# ML estimates for materials that may not exist

Cs2Cu2Si4O11 (space group P-1, No. 2), (010)-oriented surface, from the bulk band edges by ML-r²SCAN -> IP 4.6 eV
CsNi2Sb2O (space group I4/mcm, No. 140) by ML-r²SCAN -> bulk modulus B 35 GPa
film of a-Si0.9Al0.1O1.67N0.19 on GaN by ML-r2SCAN with hybrid band edges (remark: a learned potential made the glass; this method failed a lab check) -> conduction band discontinuity (Si0.9Al0.1O1.67N0.19 relative to GaN) 3.8 eV
Tl6SeI4 (space group P4/mnc, No. 128) by ML-r2SCAN+rVV10 -> effective mass of holes 0.4 m_e